Estimates for ideal, clean interfaces

cubic ScAl₃(110)/half-Heusler LiAlSi(110) stack by surrogate r²SCAN+rVV10 (remark: this method failed a lab check: work of separation) → W_sep 2 J m-2
Fm-3m Pt(110) on Ibam SiS2(110) by surrogate r²SCAN+rVV10 (remark: this method failed a lab check: work of separation) → W_sep 1 J m-2
cubic Ir₃Ge₇(110)/delafossite PtCoO₂(01-12) stack by surrogate r²SCAN+rVV10 → W_sep 1.9 J m-2
tetragonal HfH₂(101)/monoclinic BiSe₂(100) stack by surrogate r²SCAN+rVV10 (remark: this method failed a lab check: work of separation) → W_sep 1.8 J m-2
F-43m ZnSe(110) on I-42m Cu2CdGeSe4(103) by surrogate r²SCAN+rVV10 → W_sep 0.4 J m-2
rhombohedral LaCuO₃(11-20)/fluorite-type PtIn₂(110) stack by surrogate r²SCAN+rVV10 → W_sep 2 J m-2
cubic CdTe(110)/perovskite GdScO₃(100) stack by surrogate r²SCAN+rVV10 → W_sep 0.5 J m-2
orthorhombic RuB₂(110)/body-centered tetragonal In(110) stack by surrogate r²SCAN+rVV10 → W_sep 1.9 J m-2
Pnnm RuAs2(010) on P63/mmc LiO(0001) by surrogate r²SCAN+rVV10 → W_sep 2.2 J m-2
cubic NbN(100)/cubic TaIr₃(100) stack by surrogate r²SCAN+rVV10 → W_sep 3.8 J m-2
perovskite KTaO₃(110)/cubic CsPbCl₃(110) stack by surrogate r²SCAN+rVV10 → W_sep 0.7 J m-2
trigonal Nd₂O₂Se(0001)/hexagonal InN(10-10) stack by surrogate r²SCAN+rVV10 → W_sep 1.2 J m-2
TaN(10-10) [P-62m]/L21 Co₂MnAl(111) stack by surrogate r²SCAN+rVV10 → W_sep 4.5 J m-2
Ti(0001) on top of Si-ended X1 oxyorthosilicate-structured La₂SiO₅(010) by surrogate r²SCAN+rVV10 (remark: this method failed a lab check: a work of adhesion's change between two substrates) → W_sep 1.7 J m-2
hexagonal NbN(10-11)/α-Pt₂Si(112) stack by surrogate r²SCAN+rVV10 → W_sep 3.5 J m-2
orthorhombic W₂C(010)/orthorhombic SrSn(010) stack by surrogate r²SCAN+rVV10 → W_sep 2.3 J m-2